a-Si₀.₃₉Al₀.₃₂Bi₀.₂₉O₀.₆₈N₀.₆₈
functional: ML-r2SCAN+rVV10
remark: a learned potential made the glass
density: 4.89 g/cm³

amorphous Si46Mg35Ni19 oxide
functional: ML-r2SCAN
remark: a learned potential made the glass
static dielectric constant: 7.22

Ge1 Ir6 Rh1 Ta2 V1 (P4/mmm, tetragonal)
functional: ML-r2SCAN
resistivity at 300 K: 23.9 μΩ cm

SrMg2ZnIn4 (R-3m)
functional: ML-r2SCAN
plasma frequency: 5.10 eV

Al5 Bi1 La12 Rb3 Se27 (P3, trigonal), neutral Se-site vacancy, Se-rich
functional: ML-r2SCAN
defect formation energy: 2.47 eV

Gd1 Ni4 Sn1 (100) (F4̄3m, cubic)
functional: ML-r2SCAN
surface energy: 1.56 J/m²

B3 N6 Na1 Sr4 (Im3̄m, cubic)
functional: ML-TASK
predicted band gap: 3.76 eV

La5Zn2Si (I4/mcm)
functional: ML-r2SCAN
energy of formation: -0.36 eV per atom

Cd3BeS4 (Pmn21), (010) surface
functional: ML-r2SCAN+D4
surface energy: 0.50 J/m²

B16 Mg7 Th1 (P6/mmm, hexagonal)
functional: ML-r2SCAN
plasma frequency: 4.83 eV

Ba2 Na1 Nb2 O9 Ru1 (P2/m, monoclinic)
functional: ML-r2SCAN
bulk modulus: 179 GPa

CdS₀.₁₈₇₅Te₀.₈₁₂₅–Zn₀.₁₂₅Cd₀.₁₂₅Mg₀.₇₅Te heterointerface, coherently strained to (001)-oriented CdTe
functional: ML-HSE06 + spin-orbit coupling
remark: this method failed a lab check
hole barrier from the first layer into the second: 0.40 eV

Ti3Sn7O20 (Cmmm), interstitial H
functional: ML-HSE06
remark: further charges may be stable
transition level above valence band (+1/0): 3.13 eV

As1 Be1 P1 Sn1 (I2₁2₁2₁, orthorhombic), vanadium incorporated on the Sn sublattice
functional: ML-HSE06
remark: further charges may be stable
transition level above valence band (0/-1): 0.21 eV

Tl(0001) coating on LaScO₃(001)
functional: ML-r2SCAN+rVV10 with HSE06 band edges
electron barrier: 2.41 eV

Eu1 Li1 P1 S4 (I4₁/acd, tetragonal), at 300 K
functional: ML-r2SCAN+rVV10
isotopically pure lattice thermal conductivity: 1.15 W/(m K)

Cu4TiTe4 (I-42m), Te vacancy
functional: ML-r2SCAN+rVV10 with HSE06 band edges
remark: further charges may be stable
transition level above valence band (+1/0): 0.56 eV

La2BiSe5 (Pbam)
functional: ML-HSE06
predicted band gap: 0.00 eV

Cr1 Hf1 Si1 (P4/nmm, tetragonal)
functional: ML-r2SCAN
bulk modulus: 138 GPa

Ba2 F18 Hg7 (P1̄, triclinic)
functional: ML-r2SCAN+U
energy of formation: -2.23 eV per atom

amorphous Zn86In9Mo5 oxide
functional: ML-r2SCAN+rVV10
remark: a learned potential made the glass
Young's modulus: 91 GPa

Ag1 Cu1 Si1 Te4 Zn1 (I4̄, tetragonal), Tb incorporated on the Ag sublattice
functional: ML-r2SCAN+rVV10 with HSE06 band edges
remark: further charges may be stable; 4f levels left out
transition level above valence band (+1/0): 0.69 eV

film of Fm3̄m ZrO₂(111) on P3̄m1 Ge₂Sb₂Te₅(0001)
functional: ML-r2SCAN+rVV10 with HSE06 band edges
valence offset (film less substrate): -3.15 eV

Al1 As4 In3 (P4̄3m, cubic), C incorporated on the As sublattice
functional: ML-r2SCAN+rVV10 with HSE06 band edges
remark: further charges may be stable
transition level above valence band (0/-1): 0.04 eV

Cu1 S4 Sn2 (Fd3̄m, cubic)
functional: ML-r2SCAN
predicted band gap: 0.00 eV

F4̄3m CuCl(110)/Cmc2₁ Al₄CO₄(110) junction
functional: ML-r2SCAN+rVV10
remark: this method failed a lab check
work of separation: 0.72 J/m²

film of I4̄2d MgGeP₂(100) on P1̄ HfZrO₄(101) [baddeleyite (-101)]
functional: ML-r2SCAN+rVV10 with HSE06 band edges
valence offset (film less substrate): 3.14 eV

KNaAl2O(AsO4)2 (Pnma)
functional: ML-G0W0 with spin-orbit coupling
predicted band gap: 7.10 eV

C₃H₉AlBr₂OSi (P2₁/c, monoclinic)
functional: ML-r2SCAN+rVV10
hole mass: 8.0 m_e

RbCu2VS4 (Ama2), Zn on Cu's site
functional: ML-r2SCAN with HSE06 band edges
remark: further charges may be stable
transition level above valence band (+1/0): 0.98 eV

F4 Pd1 (Fdd2, orthorhombic), H interstitial
functional: ML-HSE06
remark: further charges may be stable
transition level above valence band (+1/0): 1.18 eV

a-ZrO₂ with a HfY overlayer
functional: ML-r2SCAN
remark: a learned potential made the glass
unrelaxed work of separation: 4.41 J/m²